Calculated results with some random noise added

According to approximate HSE06, the (Y_Al + Zr_Al) complex in alpha-aluminum(III) oxide in R-3c has an E_bind ((Y_Al–Zr_Al)⁺ formed from Y_Al⁰ + Zr_Al⁺, positive means attraction) of 0.25 eV.